Q: What does ML-r2SCAN+rVV10 give for C8H16O6S4Sn [C2/c]?
A: The D_calc is 2.02 g/cm³.

Q: What does ML-r²SCAN give for Tl4SbP3O12 [P1]?
A: The D_calc is 5.94 g/cm³.